Task: estimate the ML-DFT (r2SCAN) result for hexagonal TiW3Si2 in #178.
Answer: plasma frequency 2.46 eV

Q: What does ML-DFT (r2SCAN) give for orthorhombic Y7SiS5 in #63?
A: The plasma frequency is 2.43 eV.

Task: estimate the ML-DFT (r2SCAN) result for Hf5Al6In5Fe6Pt2 in P63/mmc.
Answer: plasma frequency 1.59 eV

Task: estimate the ML-DFT (r2SCAN) result for La2Ni4InSn3 in P-4m2.
Answer: plasma frequency 4.00 eV